# Learned estimates of DFT results for possibly hypothetical materials (not calculations)

Q: What does ML-HSE06 with spin–orbit coupling give for In0.375Ga0.625As/Zn0.25Hg0.75S0.8125Se0.1875 on GaAs(110)?
A: The estimated first layer's gap is 0.8 eV.

Task: estimate the ML-HSE06 with spin–orbit coupling result for the InAsP (P content 87.5%)/InAsP (P content 75%) heterojunction on a (001) InP substrate.
Answer: estimated first layer's gap 1.2 eV

Q: What does ML-HSE06 with spin–orbit coupling give for In0.25Al0.125Ga0.625As/Zn0.125Cd0.25Mg0.625S on GaAs(001)?
A: The estimated first layer's gap is 1.2 eV.

Task: estimate the ML-HSE06 with spin–orbit coupling result for the AlAsP (P content 50%)/Al<sub>0.125</sub>Ga<sub>0.875</sub>As<sub>0.625</sub>P<sub>0.375</sub> heterojunction on a (001) GaP substrate.
Answer: estimated first layer's gap 1.8 eV

Q: What does ML-HSE06 with spin–orbit coupling give for In0.5Ga0.5P/GaP on Al0.6875Ga0.3125P(001)?
A: The estimated first layer's gap is 1.8 eV.

Q: What does ML-HSE06 with spin–orbit coupling give for Al0.25Ga0.75As/Hg0.1875Zn0.8125Se0.625Te0.375 on GaAs(001)?
A: The estimated first layer's gap is 1.6 eV.

Q: What does ML-HSE06 with spin–orbit coupling give for InAs/Zn0.6875Cd0.3125Se0.8125Te0.1875 on InAs0.5P0.5(001)?
A: The estimated first layer's gap is 0.33 eV.

Task: estimate the ML-HSE06 with spin–orbit coupling result for the InGaAs (In content 75%)/MgSSe (Se content 56.25%) heterojunction on a (001) InP substrate.
Answer: estimated first layer's gap 0.46 eV